# Machine-learning estimates (not calculations)

Task: estimate the ML-r²SCAN+rVV10 result for the CrSBr bilayer (remark: this method failed a lab check).
Answer: energy per unit area required to separate the layers 0.239 J m⁻²

Task: estimate the ML-r²SCAN+rVV10 result for the AuI bilayer (remark: this method failed a lab check).
Answer: energy per unit area required to separate the layers 0.262 J m⁻²

Task: estimate the ML-r²SCAN+rVV10 result for the Ta₃RuSe₈ bilayer (remark: this method failed a lab check).
Answer: energy per unit area required to separate the layers 0.347 J m⁻²

Q: What does ML-r²SCAN+rVV10 give for two-layer La₂GeI₂ (bulk space group 166) (remark: this method failed a lab check)?
A: The energy per unit area required to separate the layers is 0.197 J m⁻².

Q: What does ML-r²SCAN+rVV10 give for bilayer HfLu2Te4 (remark: this method failed a lab check)?
A: The energy per unit area required to separate the layers is 0.342 J m⁻².

Q: What does ML-r²SCAN+rVV10 give for the HfNI bilayer (remark: this method failed a lab check)?
A: The energy per unit area required to separate the layers is 0.277 J m⁻².

Q: What does ML-r²SCAN+rVV10 give for bilayer SbTe2Se (remark: this method failed a lab check)?
A: The energy per unit area required to separate the layers is 0.385 J m⁻².

Q: What does ML-r²SCAN+rVV10 give for bilayer Pd5CrI2 (remark: this method failed a lab check)?
A: The energy per unit area required to separate the layers is 0.386 J m⁻².

Q: What does ML-r²SCAN+rVV10 give for the Ca₂CuTe₂Cl₂ bilayer (remark: this method failed a lab check)?
A: The energy per unit area required to separate the layers is 0.292 J m⁻².

Q: What does ML-r²SCAN+rVV10 give for the CaB₂N₂H₁₀ bilayer (remark: this method failed a lab check)?
A: The energy per unit area required to separate the layers is 0.277 J m⁻².

Task: estimate the ML-r²SCAN+rVV10 result for the Ta₂PdTe₆ bilayer (remark: this method failed a lab check).
Answer: energy per unit area required to separate the layers 0.352 J m⁻²

Task: estimate the ML-r²SCAN+rVV10 result for bilayer Zr2PTe2 (remark: this method failed a lab check).
Answer: energy per unit area required to separate the layers 0.361 J m⁻²

Task: estimate the ML-r²SCAN+rVV10 result for the GaSiTe bilayer (remark: this method failed a lab check).
Answer: energy per unit area required to separate the layers 0.255 J m⁻²

Task: estimate the ML-r²SCAN+rVV10 result for bilayer Mg2In2Te5 (remark: this method failed a lab check).
Answer: energy per unit area required to separate the layers 0.244 J m⁻²

Task: estimate the ML-r²SCAN+rVV10 result for the TaS₂Cl₂ bilayer (remark: this method failed a lab check).
Answer: energy per unit area required to separate the layers 0.228 J m⁻²

Task: estimate the ML-r²SCAN+rVV10 result for the InGeTe₃ bilayer (remark: this method failed a lab check).
Answer: energy per unit area required to separate the layers 0.264 J m⁻²

Q: What does ML-r²SCAN+rVV10 give for the VPS₄ bilayer (remark: this method failed a lab check)?
A: The energy per unit area required to separate the layers is 0.246 J m⁻².

Task: estimate the ML-r²SCAN+rVV10 result for bilayer MnGa2S4 (remark: this method failed a lab check).
Answer: energy per unit area required to separate the layers 0.298 J m⁻²

Q: What does ML-r²SCAN+rVV10 give for bilayer Bi2SeS2 (remark: this method failed a lab check)?
A: The energy per unit area required to separate the layers is 0.273 J m⁻².

Task: estimate the ML-r²SCAN+rVV10 result for the AgGa bilayer (remark: this method failed a lab check).
Answer: energy per unit area required to separate the layers 0.384 J m⁻²

Q: What does ML-r²SCAN+rVV10 give for the Mg₂Al₂Te₅ bilayer (remark: this method failed a lab check)?
A: The energy per unit area required to separate the layers is 0.227 J m⁻².

Q: What does ML-r²SCAN+rVV10 give for the NbTe₂I₂ bilayer (remark: this method failed a lab check)?
A: The energy per unit area required to separate the layers is 0.238 J m⁻².

Q: What does ML-r²SCAN+rVV10 give for the FeHfSe₄ bilayer (remark: this method failed a lab check)?
A: The energy per unit area required to separate the layers is 0.344 J m⁻².

Q: What does ML-r²SCAN+rVV10 give for bilayer GeP2Se6 (remark: this method failed a lab check)?
A: The energy per unit area required to separate the layers is 0.270 J m⁻².